Surrogate-model predictions

Fm$\bar{3}$m LaSb(100)/P2$_1$/c HfO$_2$(11$\bar{1}$) junction by ML-predicted r2SCAN+rVV10 (remark: this method failed a lab check: work of separation) -> work of separation 0.81 J/m²